monoclinic Sr8Zn2Ge9Ir3Pt18 (Pc)
functional: ML-r²SCAN
estimated band gap: 0.00 eV

rhombohedral CdZnRb2Br6 (R-3m)
functional: ML-r²SCAN+rVV10
estimated band gap: 2.59 eV

tetragonal NiAl2W (P4/mmm)
functional: ML-r²SCAN
estimated band gap: 0.00 eV

tetragonal WBa3N5 (P4/mmm)
functional: ML-r²SCAN
estimated band gap: 0.00 eV